Formula & Theory & Work of adhesion W$_{adh}$ for rigid separation [J/m^2] \\
\hline
1L phosphorene supported on NbN(100) & ML-r2SCAN+rVV10 & 1.57 \\
1L Bi$_{2}$Te$_{3}$ supported on Cr(110) & ML-r2SCAN+rVV10 & 3.39 \\
1L WSSe (S side down) supported on Cu$_{3}$Au(111) & ML-r2SCAN+rVV10 & 0.72 \\
monolayer MoSSe (S side down) on IrO2(110) & ML-r2SCAN+rVV10 & 0.52 \\